C4H6NiS6 in P21/c was studied in ML-r²SCAN+rVV10, where its predicted smallest valence-to-conduction band separation at the same k-point equals 0.86 eV. La2PN in P2/c was studied in ML-r2SCAN meta-GGA, where its predicted smallest valence-to-conduction band separation at the same k-point equals 0.57 eV. Within ML-r²SCAN+rVV10, Nb2O5 in I41/amd is found to have a predicted smallest valence-to-conduction band separation at the same k-point of 2.60 eV. C6H2Cl3NO2 in P-1 was studied in ML-HSE06 hybrid DFT, where its predicted smallest valence-to-conduction band separation at the same k-point equals 3.34 eV. GaNbCrO7 in P-3m1 was studied in ML-r²SCAN+rVV10, where its predicted smallest valence-to-conduction band separation at the same k-point equals 2.04 eV. C14H30Mo4O10 in P-1 was studied in ML-HSE06 hybrid DFT, where its predicted smallest valence-to-conduction band separation at the same k-point equals 2.94 eV. Within ML-r2SCAN meta-GGA, TlBi2TaS6 in R-3 is found to have a predicted smallest valence-to-conduction band separation at the same k-point of 1.18 eV. Within ML-r2SCAN meta-GGA, SrTm2ZnO5 in P1 (remark: 4f levels left out) is found to have a predicted smallest valence-to-conduction band separation at the same k-point of 3.65 eV. RbLiH2Cl4 in I422 was studied in ML-r2SCAN meta-GGA, where its predicted smallest valence-to-conduction band separation at the same k-point equals 6.26 eV. Within ML-r2SCAN meta-GGA, Rb2PaTaO6 in Fm-3m is found to have a predicted smallest valence-to-conduction band separation at the same k-point of 3.42 eV. Within ML-r²SCAN+rVV10, Sc2Ge2O7 in C2/m is found to have a predicted smallest valence-to-conduction band separation at the same k-point of 4.94 eV. Within ML-HSE06 hybrid DFT, K2Na3Li3Ti2O8 in P21 is found to have a predicted smallest valence-to-conduction band separation at the same k-point of 5.70 eV. KPbCo in Pnma was studied in ML-r²SCAN+rVV10, where its predicted smallest valence-to-conduction band separation at the same k-point equals 0.55 eV. Within ML-r2SCAN meta-GGA, BaZrSi3O9 in P-6c2 is found to have a predicted smallest valence-to-conduction band separation at the same k-point of 5.44 eV. Sc3BiO6 in P3 was studied in ML-r²SCAN+rVV10, where its predicted smallest valence-to-conduction band separation at the same k-point equals 3.22 eV. Within ML-r²SCAN+U, NaNd2VO6 in P21 (remark: 4f levels left out) is found to have a predicted smallest valence-to-conduction band separation at the same k-point of 2.95 eV.